These calculated values have been blurred a little, so none is exact

wurtzite GaN, Be on Ga's site next to a vacancy of Ga by approximate HSE06 (remark: Be_Ga–v_Ga(-4) may not be converged; Be_Ga–v_Ga can rearrange into a lower defect) => binding energy (positive if they attract) (Be_Ga(-1) + v_Ga(-3) → Be_Ga–v_Ga(-4)) -1.5 eV
4H-SiC, Si on C's site next to interstitial H by approximate HSE06 => stabilization energy of the pair in Si_C(0) + H_i(+1) → Si_C–H_i(+1) 0.37 eV